{"compound": "CaCu3(101) surface", "space_group": "Pnma", "method": "an ML model of the study of adsorption in HSE06 (starting from r2SCAN's structures)", "HSE06 adsorption energy of H [eV]": -0.48}
{"compound": "Sr2Pd3", "space_group": "Cmce", "system": "(010) surface", "method": "an ML model of the study of adsorption in HSE06 (starting from r2SCAN+rVV10's structures)", "HSE06 adsorption energy of H [eV]": -0.56}
{"compound": "NiRh8(301) surface", "space_group": "I4/mmm", "method": "ML-BEEF-vdW, on RPBE's structures", "ΔE_CO* (BEEF-vdW) [eV]": -1.85}
{"compound": "Sr2AuP2(100) surface", "space_group": "C2/m", "method": "ML-RPBE", "DFT-RPBE OH adsorption energy [eV]": -1.13}
{"compound": "YRu2Ga3(010) surface", "space_group": "Cmcm", "method": "an ML model of the study of adsorption in HSE06+D4 (starting from r2SCAN+rVV10's structures)", "HSE06+D4 adsorption energy of hydrogen [eV]": -0.55}
{"compound": "BaFeO3", "space_group": "Pm-3m", "system": "(100) surface", "method": "ML-RPBE", "C adsorption energy (RPBE) [eV]": 3.25}
{"compound": "CaIn3Bi2", "space_group": "C2/c", "system": "(111) surface", "method": "ML-r2SCAN", "meta-GGA (r2SCAN) adsorption energy for *Cl [eV]": -1.50}
{"compound": "ZnGa2GeN4(102) surface", "space_group": "I-42m", "method": "ML-r2SCAN", "meta-GGA (r2SCAN) adsorption energy for *F [eV]": -0.07}
{"compound": "ordered Ba2Hf0.25Zr0.75O4(110) surface", "space_group": "P-4m2", "method": "an ML model of the study of adsorption in HSE06 (starting from r2SCAN's structures)", "HSE06 adsorption energy of F [eV]": -0.10}
{"compound": "Sc4Rh3Sn(100) surface", "space_group": "Amm2", "method": "ML-r2SCAN", "meta-GGA (r2SCAN) adsorption energy for *H [eV]": -0.81}
{"compound": "FeCoZn2", "space_group": "Fm-3m", "system": "(110) surface", "method": "ML-RPBE", "H adsorption energy (RPBE) [eV]": -0.42}
{"compound": "Zn2Sb12O23", "space_group": "Cmc21", "system": "(010) surface", "method": "ML-RPBE", "H adsorption energy (RPBE) [eV]": -0.16}